Machine-learning estimates, not calculations

{"compound": "c-boron monoarsenide", "system": "complex formed by a substitutional Ta impurity at the B site and an interstitial N atom", "method": "ML-HSE", "binding energy (Ta_{B}^•• + N_{i}′ -> (Ta_{B}–N_{i})^•, positive means attraction) [eV]": 1.75}
{"compound": "α-aluminum(III) oxide", "system": "complex formed by a substitutional Br impurity at the O site and a substitutional Sr impurity at the Al site", "method": "ML-HSE", "remark": "shallow levels aren't counted", "transition level ε(0/2−) measured from the VBM [eV]": 7.75}